Estimates, from a fitted model

# ML-estimated band gap [electron-volts]; ML-estimated high-frequency dielectric constant
Tb3In6BiSe15 = 1.22 9.2
ZnTe0.98Se0.02 = 2.23 7.3
CsZn2B0.75Bi2.25O7 = 3.05 4.05
Tb4InPS9 = 2.30 6.5
NaPbBr2.65Cl0.35 = 3.13 3.96
Ag3As0.88Sb0.12S3 = 2.04 7.4
Li2As12Sr0.08Pb8.92O40 = 4.06 3.77
La3AsO2.5S2.5Br2 = 3.03 4.84
C2 Cl2 Co1 S2 = 2.53 4.39
Sb2O2(S2O5)(SO3)2 = 4.72 3.26
B6 Mg2 O14 Rb2 Si1 = 6.67 2.39
CsCuRhF5.4Cl0.6 = 2.35 2.80
Na1 Sb1 Sn1 Te4 = 0.62 14.9
In4Sn0.68Ge0.32S7 = 1.98 7.2
Na0.98Rb0.02F = 10.91 1.72
Mn1 Se9 = 1.65 9.3
MgCr0.06Sc0.94GaS4 = 2.62 5.4
K2YAlSe4 = 2.92 4.51
Li0.94Cu0.06I = 4.77 3.61
F1 S1 (Fm-3m, cubic) = 4.47 2.72
Ca3.35Gd0.65Bi3 = 0.29 12.1
Al3GeAg3Se8 = 2.17 6.3
Lu0.5Cr0.5VO4 = 2.28 4.30
FeAsO3 = 2.22 3.76